Machine-learning estimates for possibly hypothetical materials

compound; space group; theory; remark; result
molybdenum(110) in contact with olivine-structured beryllium aluminate (101); -; ML-r2SCAN+rVV10; this method failed a lab check; work of separation 1.83 J/m²
trigonal Ga4CdCaO8(11-22); P-31m; ML-r2SCAN meta-GGA; -; ionization energy 6.20 eV